ML-r²SCAN+U gives cadmium gallate (P4₁22) (temperature: 300 K) a frequency below which heat is carried (50%) of 52 cm-1.
ML-r²SCAN+rVV10 gives Hf (0001) on CrB-type TaB (111) a spacing of 1.9 Å.
ML-DFT (r2SCAN) predicts that Ca6Zr7Tc(BO3)14 (P1) has a hole polaron binding of 369 meV.
ML-r²SCAN+rVV10 predicts that ScBiTe (I4/mmm) has a density of 7.7 g/cm³.
ML-r²SCAN+rVV10 and r²SCAN gives antimony(III) telluride (Pnma) a strongest infrared line's intensity of 970 km/mol.
ML-r²SCAN+rVV10 predicts that AgS (C2/m) has a reflectance (dip in reflectance) of 17 %.
ML-DFT (r2SCAN) gives Pd₂Mo₃Al₅ (Cm) a states at Fermi level of 0.39 per eV per atom.
ML-r²SCAN+rVV10 and r²SCAN gives AgAlSiSe₄ (I4̄) a largest clamped film e31f of 0.20 C/m².
ML-DFT (r2SCAN) gives CaLi₄Si₃ (P4/mmm) a resistivity times mean free path along best axis of 18 ×10⁻¹⁶ Ω m².
ML-DFT (r2SCAN) predicts that Ca₂Mg₄Ti₂SiO₁₂ (P1) has a largest thickness coupling k2 of 6.2 %.
ML-DFT (r2SCAN) gives Fe₂Mn₂C₃ (C2/m) an elastic constant (C12) of 124 GPa.
ML-r²SCAN+U+rVV10 gives RbBe₂CrF₈ (Cmmm) a formation energy with spin-orbit coupling of -3.3 eV/atom.
ML-r²SCAN+rVV10 gives BaFeScS₃ (Cmcm) an isochoric specific heat at 298 K of 0.41 J/(g K).
ML-DFT (r2SCAN) gives amorphous iron-cobalt-boron (44 at.% Fe, 27 at.% Co and 29 at.% B) (remark: a learned potential made the glass) a mean coordination of 12.
ML-DFT (r2SCAN) predicts that HfNi4B2 (Cmmm) has a lowest plasmon of 19 eV.
ML-DFT (r2SCAN) predicts that PdAsS (P213) has a Debye temperature of 326 K.